Estimates, from a fitted model

# ML-estimated CTE [10⁻⁶/K]; ML-estimated thermal conductivity [W/(m K)]; ML-estimated Young's modulus E [GPa]; ML-estimated melting point [K]; ML-estimated bulk modulus B [GPa]
TmGa3B4O12 6.6 4.85 201 1500 177
SrMgAs3N5O2 10.2 3.78 111 1200 76
TiC0.13N0.87 9.1 47.9 467 3100 296
SrScSb 14.4 2.94 77 2000 47.5
Mg4YB3S10 10.0 1.74 68 1200 56
CrS3 [R-3] 12.1 4.93 101 1100 55
Mg0.95Li0.05 25.9 104 47.3 830 34.6
Ca0.8Sr0.2MoO4 13.7 3.32 93 1700 77
rubidium strontium fluoride 22.0 2.37 55 1400 42.7
rhombohedral Yb3Ir4 [R-3] 10.7 11.0 137 1900 166
orthorhombic Ti0.89Nb0.11 [Cmcm] 9.9 12.5 104 1600 105
InSe6Tl 16.4 0.51 28.1 730 20.8
Ru0.1Co0.9 11.4 53 228 1600 188
Mg2FeCl6 20.8 2.30 37.2 890 25.6
HoBrO 16.8 3.44 69 1700 46.6
gold(I) oxide 2.4 3.76 17.8 1100 79